Task: estimate the ML-r2SCAN result for tetragonal Y2Pd3AgSi4 in P-4m2, No. 115.
Answer: Q_LSP (−ε′/ε″) at 633 nm 0.24

Q: What does ML-r2SCAN give for cubic YTi16Al12 in I-43m, No. 217?
A: The Q_LSP (−ε′/ε″) at 633 nm is 0.04.

Q: What does ML-r2SCAN give for cubic ordered Ga0.75Al0.25 in Pm-3m, No. 221?
A: The Q_LSP (−ε′/ε″) at 633 nm is 3.48.

Q: What does ML-r2SCAN give for tetragonal Pd7InGa2 in I4/mmm, No. 139?
A: The Q_LSP (−ε′/ε″) at 633 nm is 0.41.

Task: estimate the ML-r2SCAN result for tetragonal AuCuGa2 in P4/mmm, No. 123.
Answer: Q_LSP (−ε′/ε″) at 633 nm 1.16

Task: estimate the ML-r2SCAN result for tetragonal PdZn3 in I4/mmm, No. 139.
Answer: Q_LSP (−ε′/ε″) at 633 nm 0.60

Q: What does ML-r2SCAN give for ThMn4Al8 in I4/mmm?
A: The Q_LSP (−ε′/ε″) at 633 nm is 0.06.

Q: What does ML-r2SCAN give for orthorhombic CuAu3Ni8 in Fmmm, No. 69?
A: The Q_LSP (−ε′/ε″) at 633 nm is 0.70.

Task: estimate the ML-r2SCAN result for trigonal Ba7Na3Mg3Ru3O26 in P-31m, No. 162.
Answer: Q_LSP (−ε′/ε″) at 633 nm 0.00

Q: What does ML-r2SCAN give for monoclinic ScNbCo in C2/m, No. 12?
A: The Q_LSP (−ε′/ε″) at 633 nm is 0.02.

Task: estimate the ML-r2SCAN result for cubic RhPdCuSn in F-43m, No. 216.
Answer: Q_LSP (−ε′/ε″) at 633 nm 0.27

Q: What does ML-r2SCAN give for cubic Sc4PtNb12 in Im-3m, No. 229?
A: The Q_LSP (−ε′/ε″) at 633 nm is 0.29.

Q: What does ML-r2SCAN give for tetragonal LaBeCoSi2 in I-4m2, No. 119?
A: The Q_LSP (−ε′/ε″) at 633 nm is 0.01.

Task: estimate the ML-r2SCAN result for cubic Re3InC in Pm-3m, No. 221.
Answer: Q_LSP (−ε′/ε″) at 633 nm 0.05

Q: What does ML-r2SCAN give for tetragonal SnIr9Pt11Rh6Se6 in I-4m2, No. 119?
A: The Q_LSP (−ε′/ε″) at 633 nm is 0.23.

Q: What does ML-r2SCAN give for Si4Al in I4/m?
A: The Q_LSP (−ε′/ε″) at 633 nm is 0.06.